| Crystal | Symmetry | Theory | Unscreened free-electron (Drude) plasma energy [eV] |
|---|---|---|---|
| monoclinic Co2PtS6 | No. 12 | ML-r2SCAN+rVV10 | 2.31 |
| monoclinic Ti8Mo2Ir | No. 12 | ML-r²SCAN | 2.80 |
| orthorhombic V3Re | No. 53 | ML-r²SCAN | 5.96 |
| tetragonal LaSbS | No. 129 | ML-r2SCAN+rVV10 | 4.55 |
| orthorhombic CaGa7Sn9Au15 | No. 31 | ML-r²SCAN | 4.81 |
| tetragonal Ti4MnB5 | No. 123 | ML-r²SCAN | 3.03 |
| Sc6Ge2Te3Se | C2/m | ML-r²SCAN | 3.23 |
| tetragonal SrCa4Hf | No. 123 | ML-r²SCAN | 2.23 |
| rhombohedral YPdO2 | No. 160 | ML-r²SCAN | 2.98 |
| orthorhombic Mg3Al9Ga4Au8 | No. 71 | ML-r²SCAN | 5.82 |
| MnSb | Pmma | ML-r²SCAN | 4.30 |
| orthorhombic MgPt4Zn2Sn | No. 55 | ML-r²SCAN | 6.18 |
| orthorhombic CaRu2Si2 | No. 70 | ML-r²SCAN | 1.73 |
| La2Ir7Co3 | P2/m | ML-r²SCAN | 3.08 |
| hexagonal La3NiRh2In3 | No. 189 | ML-r²SCAN | 3.28 |
| rhombohedral Y3C2 | No. 166 | ML-r²SCAN | 2.05 |
| tetragonal CaNbRhSb2 | No. 119 | ML-r²SCAN | 2.36 |
| tetragonal SrBaRuO4 | No. 107 | ML-r²SCAN | 2.53 |
| rhombohedral Ag4Cr | No. 166 | ML-r²SCAN | 6.01 |
| Ca2Al5 | Cccm | ML-r²SCAN | 4.00 |
| Mn2AuCuSb2 | R3m | ML-r²SCAN | 3.23 |
| monoclinic Ta2Mn9 | No. 12 | ML-r²SCAN | 1.63 |
| orthorhombic Sr2Rh2Zn | No. 71 | ML-r²SCAN | 3.81 |
| orthorhombic IrCu2Zn8 | No. 71 | ML-r²SCAN | 5.70 |